Neural-network predictions for materials that may not exist (not simulated directly).

At the ML-r²SCAN level, CaSrPbSi$_3$O$_9$ [#2] shows a formation energy of -2.98 eV per atom. At the ML-r2SCAN+rVV10 with HSE06 band edges level, P2/c GdTaO$_4$(010) covered by Pm-3m CoGa(111) (remark: this method failed a lab check; 4f levels left out) shows an electron barrier of 1.06 eV.